Estimates for ideal, clean interfaces

Sr(001)/C(001) (diamond structure) interface
functional: estimated r2SCAN+rVV10
remark: this method failed its lab check
work of separation: 1.79 J/m2

Pm-3m TlCl(110) on Fm-3m Li2Se(110)
functional: estimated r2SCAN+rVV10
work of separation: 0.5 J/m2

Ag(100)/Pb2OClF(010) interface
functional: estimated r2SCAN+rVV10
remark: this method failed a lab check: work of separation
work of separation: 0.46 J/m2

P4/mbm Ta3B2(111) on R-3m RbSmO2(10-11)
functional: estimated r2SCAN+rVV10
remark: this method failed a lab check: work of separation
work of separation: 1.78 J/m2

TiIr3(110)/Nb2AlC(0001) interface
functional: estimated r2SCAN+rVV10
work of separation: 6.24 J/m2

Au(111)/CsCuO(100) interface
functional: estimated r2SCAN+rVV10
remark: this method failed a lab check: work of separation
work of separation: 0.86 J/m2

YRh2(100)/CrSb(10-10) interface
functional: estimated r2SCAN+rVV10
work of separation: 2.86 J/m2

GaO2H(100)/PbCl2(101) interface
functional: estimated r2SCAN+rVV10
work of separation: 0.44 J/m2

P63/mmc TiSe(10-10) on P-31m CdAs2O6(10-10)
functional: estimated r2SCAN+rVV10
remark: this method failed a lab check: work of separation
work of separation: 2.9 J/m2

I4/mmm La2O2Te(102) on Immm LiC(101)
functional: estimated r2SCAN+rVV10
work of separation: 0.73 J/m2

Yb(110)/IrSi(011) interface
functional: estimated r2SCAN+rVV10
work of separation: 2.89 J/m2

CrB4(001)/HgIn(01-12) interface
functional: estimated r2SCAN+rVV10
work of separation: 1.83 J/m2

Cr(110)/RuB2(210) (ruthenium diboride type) interface
functional: estimated r2SCAN+rVV10
remark: this method has passed no lab check, and failed one on pairs that react
work of separation: 3.95 J/m2

TlCl(110)/Ag2O(110) interface
functional: estimated r2SCAN+rVV10
work of separation: 0.92 J/m2

Ag(111)/Ti3AlN(100) interface
functional: estimated r2SCAN+rVV10
work of separation: 2.37 J/m2

Ce(001)/VSi-ended V3Si(001) (A15 type) interface
functional: estimated r2SCAN+rVV10
remark: this method has passed no lab check, and failed one on pairs that react
work of separation: 3.07 J/m2

TiRe(100)/Hf(10-11) interface
functional: estimated r2SCAN+rVV10
work of separation: 6.07 J/m2

Li(110)/TaSi2(11−21) (C40 type) interface
functional: estimated r2SCAN+rVV10
remark: this method has passed no lab check, and failed one on pairs that react
work of separation: 2.18 J/m2

MnPt(110)/W2B(101) interface
functional: estimated r2SCAN+rVV10
work of separation: 4.27 J/m2

Immm Nb3B4(101) on P63/mmc Zr(10-10)
functional: estimated r2SCAN+rVV10
work of separation: 5.29 J/m2

La2BiO2(101)/NbP(101) interface
functional: estimated r2SCAN+rVV10
work of separation: 1.73 J/m2

YGa2(0001)/hexagonal CdSe(0001)A interface
functional: estimated r2SCAN+rVV10
remark: this method failed a lab check: work of separation
work of separation: 2.14 J/m2

TaSb2(10-1)/LaMg3(111) interface
functional: estimated r2SCAN+rVV10
work of separation: 2.2 J/m2

Cr5B3(001)/Cu2ZnSnS4(100) interface
functional: estimated r2SCAN+rVV10
remark: this method failed a lab check: work of separation
work of separation: 3.18 J/m2

Cmcm YGe3(010) on P42/mnm MgH2(110)
functional: estimated r2SCAN+rVV10
remark: this method failed a lab check: work of separation
work of separation: 1.24 J/m2

Ta(110)/MgI2(0001) interface
functional: estimated r2SCAN+rVV10
remark: this method failed a lab check: work of separation
work of separation: 0.29 J/m2

TiAl(101)/SrO(110) (rock salt type) interface
functional: estimated r2SCAN+rVV10
remark: this method failed a lab check: a work of adhesion's change between two substrates
work of separation: 2.05 J/m2

Cu2GeSe3(010)/Bi2Sn2O7(110) interface
functional: estimated r2SCAN+rVV10
work of separation: 0.75 J/m2

LaMg(111)/LaGa2(0001) interface
functional: estimated r2SCAN+rVV10
work of separation: 2.34 J/m2

Yb(100)/AlGaN2(100) [wurtzite (11-20)] interface
functional: estimated r2SCAN+rVV10
remark: this method failed a lab check: work of separation
work of separation: 2.2 J/m2

PrPt2(100)/LiCl(100) interface
functional: estimated r2SCAN+rVV10
remark: this method failed a lab check: work of separation
work of separation: 0.58 J/m2

Fd-3m ZrW2(110) on P6/mmm YGa2(10-11)
functional: estimated r2SCAN+rVV10
work of separation: 3.24 J/m2